| crystal | functional | remark | material density [g cm⁻³] |
|---|---|---|---|
| amorphous SiHfWOx (Si:Hf:W = 54:41:5) | ML-r2SCAN+rVV10 | a learned potential made the glass | 5.03 |